Estimates from a network trained on simulations for known or invented materials.

When 39.9In₂O₃-40.6SiO₂-19.6WO₃ glass (mol%) is calculated with ML-r2SCAN+rVV10 (remark: a learned potential made the glass), the density is 5.60 g/cm3.
We ran ML-HSE06 with spin–orbit coupling on the Zn₀.₅₆₂₅Mg₀.₄₃₇₅S₀.₈₁₂₅Se₀.₁₈₇₅/In₀.₁₂₅Al₀.₄₃₇₅Ga₀.₄₃₇₅P heterojunction, strained to MgS (001) (remark: this method failed a lab check) and found that its VBO (Zn₀.₅₆₂₅Mg₀.₄₃₇₅S₀.₈₁₂₅Se₀.₁₈₇₅ relative to In₀.₁₂₅Al₀.₄₃₇₅Ga₀.₄₃₇₅P) is -1.17 eV.